Machine-learning estimates, not calculations

| crystal | method | remark | result |
|---|---|---|---|
| P63/mmc Zn(10-10) on R-3 CaMgC2O6(10-14) | ML-predicted r2SCAN+rVV10 | this method failed a lab check: work of separation | work of separation per unit area 0.4 J m-2 |
| I4/m Ti5Se4(100) grown on P4/mcc NbTe4(110) | ML-predicted r2SCAN+rVV10 | - | work of separation per unit area 1.1 J m-2 |
| Im-3m Fe(100) on F-43m YNiSb(110) | ML-predicted r2SCAN+rVV10 | this method failed a lab check: work of separation | work of separation per unit area 2.6 J m-2 |
| Pm-3m YAg(100) grown on P6_3/mcm Nb5N6(10-10) | ML-predicted r2SCAN+rVV10 | - | work of separation per unit area 4.7 J m-2 |
| C2/m CuAl(11-2) on Fd-3m LaMg2(110) | ML-predicted r2SCAN+rVV10 | - | work of separation per unit area 2.6 J m-2 |
| Pbam Y4C5(010) grown on P6_3/mmc BN(0001) | ML-predicted r2SCAN+rVV10 | this method failed a lab check: work of separation | work of separation per unit area 0.6 J m-2 |
| Sb(0001) on PbF2(110) (fluorite structure) | ML-predicted r2SCAN+rVV10 | this method failed a lab check: a work of adhesion's change between two substrates | interface separation energy 0.2 J m-2 |
| Al(001)/Pb-terminated PbTiO3(100) | ML-predicted r2SCAN+rVV10 | this method failed a lab check: a work of adhesion's change between two substrates | interface separation energy 0.7 J m-2 |
| P6_3/mmc Mg(0001) grown on C2/m BiSe2(10-1) | ML-predicted r2SCAN+rVV10 | this method failed a lab check: work of separation | work of separation per unit area 1.4 J m-2 |
| Fm-3m SrF2(110) grown on P4_2/mnm Bi2MgO6(110) | ML-predicted r2SCAN+rVV10 | - | work of separation per unit area 0.8 J m-2 |
| Pm-3m YbIn(110) on Fm-3m ZrC(100) | ML-predicted r2SCAN+rVV10 | - | work of separation per unit area 1.9 J m-2 |
| Im-3m Cr(111) on P43212 Cu2S(100) | ML-predicted r2SCAN+rVV10 | this method failed a lab check: work of separation | work of separation per unit area 2.5 J m-2 |
| Fm-3m Cu(100) grown on Pm-3m ScRh3(110) | ML-predicted r2SCAN+rVV10 | - | work of separation per unit area 3.4 J m-2 |
| AgMg(110)/Al-terminated Ta2AlC(0001) | ML-predicted r2SCAN+rVV10 | this method has passed no lab check, and failed one on pairs that react | interface separation energy 2.4 J m-2 |
| Pm-3m FeNi3(110) grown on Fm-3m SnTe(110) | ML-predicted r2SCAN+rVV10 | this method failed a lab check: work of separation | work of separation per unit area 2.3 J m-2 |
| Pm-3m Fe4N(111) on P63/mmc MoTe2(0001) | ML-predicted r2SCAN+rVV10 | this method failed a lab check: work of separation | work of separation per unit area 1.3 J m-2 |
| Im-3m Nb(110) grown on I4/mcm Ni2B(101) | ML-predicted r2SCAN+rVV10 | - | work of separation per unit area 4.6 J m-2 |
| Fm-3m Rb2S(111) grown on I4/mmm Sr2ZnN2(001) | ML-predicted r2SCAN+rVV10 | - | work of separation per unit area 0.2 J m-2 |
| Fd-3m Ag2MoO4(110) grown on Fm-3m PbTe(110) | ML-predicted r2SCAN+rVV10 | - | work of separation per unit area 0.9 J m-2 |
| AgMg(110)/MoSi2(001) | ML-predicted r2SCAN+rVV10 | this method has passed no lab check, and failed one on pairs that react | interface separation energy 2.2 J m-2 |
| Pm-3m CuAu3(100) grown on Im-3m Na(100) | ML-predicted r2SCAN+rVV10 | - | work of separation per unit area 1.5 J m-2 |
| P6/mmm YCo5(10-10) grown on R-3c InF3(10-14) | ML-predicted r2SCAN+rVV10 | this method failed a lab check: work of separation | work of separation per unit area 3.1 J m-2 |
| I4_1/amd Mo2N(001) grown on P6/mmm CoSn(10-10) | ML-predicted r2SCAN+rVV10 | - | work of separation per unit area 2.9 J m-2 |
| P4/mmm BaNb7O9(001) grown on P6_3/mmc Cd(10-11) | ML-predicted r2SCAN+rVV10 | - | work of separation per unit area 0.8 J m-2 |
| Pm-3m LaPb3(110) on P4/mmm CuAu(001) | ML-predicted r2SCAN+rVV10 | - | work of separation per unit area 2.3 J m-2 |
| Fm-3m ThSe(100) grown on P6_3mc CdS(10-10) | ML-predicted r2SCAN+rVV10 | this method failed a lab check: work of separation | work of separation per unit area 0.8 J m-2 |
| F-43m BN(110) grown on I4/mmm Ca4As2O(103) | ML-predicted r2SCAN+rVV10 | - | work of separation per unit area 0.9 J m-2 |
| R-3m B13C2(0001) grown on R3m MoS2(0001) | ML-predicted r2SCAN+rVV10 | this method failed a lab check: work of separation | work of separation per unit area 1.3 J m-2 |
| P6_3mc InN(11-20) grown on F-43m TiNiSn(100) | ML-predicted r2SCAN+rVV10 | - | work of separation per unit area 3 J m-2 |
| P63/mmc Os(10-11) on Fddd TiGe2(001) | ML-predicted r2SCAN+rVV10 | - | work of separation per unit area 5.2 J m-2 |
| Fd-3m MgCu2(110) on Fm-3m LaBi(100) | ML-predicted r2SCAN+rVV10 | - | work of separation per unit area 1.6 J m-2 |
| I4/mcm W2B(101) on R-3m Ca2AsI(10-14) | ML-predicted r2SCAN+rVV10 | this method failed a lab check: work of separation | work of separation per unit area 1.7 J m-2 |